Estimates for ideal, clean interfaces

We ran ML-predicted r2SCAN+rVV10 on a film of hexagonal LiPd(10$\bar{1}$1) on orthorhombic Si$_2$N$_2$O(100) (remark: this method failed a lab check: work of separation) and found that its work of separation is 3 J/m2.

When Im-3m Nb(111) on P6/mmm FeSn(10-10) is calculated with ML-predicted r2SCAN+rVV10, the work of separation is 3.18 J/m2.

When a film of trigonal Pr$_2$O$_2$S(01$\bar{1}$1) on orthorhombic AlGaN$_2$(010) [wurtzite (10-10)] is calculated with ML-predicted r2SCAN+rVV10, the work of separation is 1.26 J/m2.

When a film of cubic TaN(100) on cubic BAs(100) is calculated with ML-predicted r2SCAN+rVV10 (remark: this method failed a lab check: work of separation), the work of separation is 2.11 J/m2.